Surrogate-model predictions for materials that may not exist (not first-principles results)

Crystal, Space group, Method, Remark, Result
bismuth diselenide (100) with a bismuth(01-12) overlayer, -, ML-r2SCAN+rVV10, this method failed a lab check, work of separation 0.61 J/m²
rhombohedral Ca2LaNbO6, R3, ML-G0W0 with spin-orbit coupling, -, estimated band gap 6.00 eV